Estimated by a model fitted to DFT

We ran estimated r2SCAN+rVV10 on Cmcm ZrGe2(010) on Pm-3n V3Si(100) and found that its work of separation is 3.37 J m⁻².
When Pd(110) [Fm$\bar{3}$m] with a Fe$_{2}$B(211) [I4/mcm] overlayer is calculated with estimated r2SCAN+rVV10, the work of separation is 4.06 J m⁻².